Rough figures, taken from calculations and perturbed at random

According to approximate HSE06, a nearest-neighbor pair of a zirconium atom occupying a hafnium site and tantalum replacing a hafnium atom in monoclinic HfO2 has a +1/0 thermodynamic level below the CBM of 0.87 eV.
At the approximate HSE06 level, Sc on Al's site next to a vacancy of N in wurtzite AlN shows a ε(+3/+2) above the valence band maximum of 0.04 eV.
At the approximate HSE06 level, a C atom occupying an Al site paired with a La atom occupying an Al site in α-Al2O3 (remark: C_Al–La_Al(-4) has rearranged away from the named sites; the host may rearrange around C_Al–La_Al(-4); C_Al–La_Al(-4) may not be converged; C_Al–La_Al(-5) can rearrange into a lower defect; C_Al–La_Al(-5) has rearranged away from the named sites; the host may rearrange around C_Al–La_Al(-5); C_Al–La_Al(-5) may not be converged) shows a thermodynamic -4/-5 level above the valence band of 6.85 eV.
According to approximate HSE06, the S_C-N_i complex in 4H-SiC (remark: N_i can rearrange into a lower defect) has a binding energy (positive if they attract) (S_C(+2) + N_i(-1) → S_C–N_i(+1)) of 0.95 eV.